At the ML-DFT (r2SCAN) level, CuSi$_{2}$Sm$_{3}$ (space group Pnma) (remark: 4f moments left out) shows a spin polarisation of current of 29 %.
At the ML-DFT (r2SCAN) level, Ba$_{3}$N$_{3}$Ru (space group Cmcm) shows a bulk over shear modulus of 2.03.
At the ML-DFT (r2SCAN) level, AgCo$_{4}$La$_{5}$ (space group P4/mmm) shows an elastic constant (C33) of 87 GPa.
At the ML-r2SCAN+rVV10 level, Y2Zr2BiSb (space group P21/m) shows a transverse sound speed of 2.42 km/s.